Neural-network predictions for known or invented materials.

ML-r²SCAN+rVV10 run on BL MnTe2 (remark: this method failed a lab check) finished: work of separation = 0.384 J/m²
ML-r²SCAN+rVV10 run on SrLi5TaAsP3 (space group Pmm2, orthorhombic) finished: energy of formation = -0.90 eV/atom
ML-r²SCAN+rVV10 run on melt-quenched amorphous Ge14Te55As31 (remark: a learned potential made the glass) finished: density = 5.27 g/cm³
ML-r²SCAN on a learned potential's paths run on Li3YNbVO8 (space group P2/c, monoclinic), v_Y migration, ion charge: 3, path: the easiest finished: migration barrier = 2.26 eV
ML-HSE06 hybrid DFT run on Zn7Ge9O24 (space group Fd-3, cubic) finished: estimated band gap = 1.25 eV
ML-r2SCAN meta-GGA run on Cu2Ru2S3O3 (space group P-62c), (21-30) surface finished: work function = 5.37 eV
ML-r²SCAN+rVV10 run on melt-quenched amorphous 78.5TiO2-16.8GeO2-4.7Nb2O5 (mol%) (remark: a learned potential made the glass) finished: Young's modulus = 106 GPa
ML-r2SCAN meta-GGA run on (011)-oriented InTaO2 surface (space group Pm, monoclinic) finished: work function = 4.02 eV
ML-HSE06 + spin-orbit coupling run on InAlP (87.5% In)/In0.5Al0.375Ga0.125As, pseudomorphic on InP(001) (remark: this method failed a lab check) finished: hole barrier from the first layer into the second = -0.29 eV
ML-r²SCAN+rVV10 run on melt-quenched amorphous 27.1Ga2O3-40SiO2-31MgO-1.9Al2O3 (mol%) (remark: a learned potential made the glass) finished: formation energy = -2.56 eV/atom
ML-RPBE run on (001)-oriented Ba2Al2Te5 surface (space group Pc, monoclinic) finished: adsorption energy of O by RPBE = 0.33 eV
ML-HSE06 + spin-orbit coupling run on Al0.1875Ga0.8125As0.875P0.125/In0.125Al0.875As0.125P0.875, pseudomorphic on GaSb0.8125P0.1875(001) (remark: this method failed a lab check) finished: electron barrier from the first layer into the second = 0.05 eV
ML-r2SCAN meta-GGA run on hafnium in gold at 700 K finished: free energy of segregation to grain boundaries = -0.16 eV
ML-r²SCAN+rVV10 run on Mg4Te3Se (space group P-4m2, tetragonal) finished: mean lattice thermal conductivity with one isotope of each element at 300 K by the Boltzmann equation in r2SCAN = 11.0 W/(m K)
ML-r2SCAN meta-GGA run on Mg3Pt4Al (space group P4/mmm, tetragonal) finished: bulk modulus = 154 GPa
an ML model of a dielectric-dependent hybrid + spin-orbit coupling run on BaZr0.5Ti0.5O3/CaSnO3, pseudomorphic on La0.5Y0.5ScO3(001) (remark: this method failed a lab check) finished: electron barrier from the first layer into the second = -0.05 eV
ML-r²SCAN+rVV10 run on melt-quenched amorphous 52ZnO-27.6SnO2-18.4PbO-2In2O3 (mol%) (remark: a learned potential made the glass) finished: formation energy = -1.65 eV/atom
an ML model of a dielectric-dependent hybrid + spin-orbit coupling run on LaInO3/Ba0.5Ca0.5SnO3, pseudomorphic on LaScO3(001) (remark: this method failed a lab check) finished: hole barrier from the first layer into the second = 0.88 eV
ML-r²SCAN+rVV10 with HSE06 band edges run on cubic YH2(111) on top of orthorhombic BaTiO3(100) (remark: this method failed a lab check) finished: electron barrier = 0.16 eV
ML-r²SCAN+rVV10 run on CH3Cl3Po (space group P21/c, monoclinic) finished: estimated band gap = 2.87 eV
ML-HSE06 hybrid DFT run on (10-12)-oriented Na2BaTe2 surface (space group P-3m1, trigonal), from the bulk band edges finished: ionization energy = 4.93 eV
ML-r2SCAN meta-GGA run on Lu3Ru on amorphous ZrO2 (remark: a learned potential made the glass; this method failed a lab check) finished: effective work function = 3.56 eV
ML-r²SCAN with HSE06 band edges run on film of GdSi on Ge(110) (remark: this method failed a lab check; 4f levels left out) finished: electron barrier = 0.51 eV
ML-r2SCAN meta-GGA run on film of Tb on AlN(000-1) finished: interface energy = 0.28 J/m²